Surrogate-model predictions for known or invented materials (not first-principles results)

formula & space group & functional & result \\
\hline
rhombohedral Ba$_{3}$LaV$_{6}$Mo$_{2}$Cl$_{9}$O$_{2}$ & No. 160 & ML-DFT (r2SCAN) & maximum plasma frequency 1.16 eV \\
rhombohedral KYSe$_{2}$ & No. 166 & ML-r2SCAN shifted to the HSE06 gap+SOC & direct absorption onset at α = 10 μm⁻¹ 3.57 eV \\
Hf13Zr3PoRuRh15 & P-3m1 & ML-DFT (r2SCAN) & resistivity–mean free path product along the best axis 13.7 ×10⁻¹⁶ Ω m² \\
orthorhombic TbMoO4Cl & Cmcm & ML-r2SCAN shifted to the HSE06 gap & direct absorption onset at α = 1 μm⁻¹ 4.62 eV \\